This document contains no calculations or measurements, only machine-learned estimates of what each named method would give. Some random noise has been added.

In this work, the binding energy (neutral pair relative to its separate neutral parts, positive if bound) for the product of interstitial Pd falling into a vacant Mg site in rock-salt MgO at the ML-HSE06 level is about 7.76 eV.
In this work, the pair binding energy (neutral charge states, negative if unbound) for the nearest-neighbour pair of Zn at an interstitial site and the Te vacancy in zinc-blende ZnTe at the ML-HSE06 level is 2.2 eV.
Checked the ML-r2SCAN segregation energy (best interface site versus semiconductor bulk, negative values favour pile-up) for Mg on the Si sublattice at an interface site in the amorphous Zr0.7La0.3O1.85/Si(001) stack (remark: an idealized interface; a learned potential made the glass) and got about -1.7 eV.
In the ML-HSE06 description of the B interstitial trapped by a cluster of one Zn substituted next to a vacancy in Ge, the trap binding energy (last interstitial only, all species neutral, positive if trapped) is 5.0 eV.
We report the ML-r2SCAN energy of segregation (dopant at the optimal interface site minus dopant in the semiconductor) for BeAu on Si(111) with interstitial Cr at the interface (remark: an idealized interface) as -1.82 eV.
We report the ML-HSE06 pair binding energy (neutral charge states, negative if unbound) for substitutional Fe on the Ge site paired with a substitutional vanadium atom at nearest-neighbour distance in germanium as 2.4 eV.
The neutral binding energy (referenced to the two isolated neutral defects, positive if pairing is favoured) that ML-HSE06 assigns to the Mo interstitial immediately neighbouring an interstitial Hf atom in Si (Fd-3m) is 1.61 eV.
Note on Sn(100) on lithium niobate-type LiTaO3(10-10) with Cl at a coverage of 2/3 ML trapped beneath the film (remark: this method failed a lab check: a work of adhesion's change between two substrates): relaxed separation work with ML-r2SCAN+rVV10 is about 0.70 J/m².
For the interface segregation energy of the Sc interstitial placed at the Mg (hcp)-on-Si(001) interface (remark: an idealized interface), ML-r2SCAN yields about -1.63 eV.
ML-HSE06 | N substituting for Ge immediately neighbouring substitutional Si in Ge (Fd-3m) | binding energy (energy released when two neutral defects form a neutral pair) | 0.1 eV
For a film of Rh(001) on rutile-type TiO2(110) with 9.8e14 atoms/cm² of S at the interface (remark: not checked against measurements), the work of separation (relaxed, with the impurity staying on whichever surface gives the lower energy) expected from ML-r2SCAN is 0.08 J/m².
ML-HSE06 puts the neutral-pair binding energy (positive when the pair is more stable than its separate neutral parts) for one N atom in an interstitial position immediately neighbouring Cl at a site normally held by Se in ZnSe (F-43m) at 2.02 eV.
